Estimated by a model fitted to DFT

crystal & theory & remark & work of separation [J m-2] \\
\hline
Ccce AuSn4(001) on P63/mmc AuSn(10-10) & ML-estimated r2SCAN+rVV10 & - & 1.26 \\
Na(110) on NiGe(011) (MnP structure) & ML-estimated r2SCAN+rVV10 & this method has passed no lab check, and failed one on pairs that react & 1.47 \\
Fm-3m Au(100) on Pm-3m VTc(111) & ML-estimated r2SCAN+rVV10 & - & 3.54 \\
Ni$_2$B(110)/TiN(100) interface & ML-estimated r2SCAN+rVV10 & - & 2.69 \\